A (201)-oriented surface of Bi2FeO5 in P2_1, monoclinic was studied in ML-r²SCAN, where its adsorption energy of H2O by r2SCAN equals -0.85 eV.
The (100) surface of Pt4Si in P21/m was studied in ML-RPBE, where its adsorption energy of CO by RPBE equals -1.37 eV.
Within an ML model of the study of adsorption in HSE06+D4 (starting from r2SCAN+rVV10's structures), a (100)-oriented surface of Pd3Sn2Ge in P2_1/c, monoclinic is found to have an adsorption energy of O by HSE06+D4 of 1.23 eV.
A (10-14)-oriented surface of RaSn(BO3)2 in R-3, rhombohedral was studied in ML-RPBE, where its adsorption energy of OOH by RPBE equals 4.22 eV.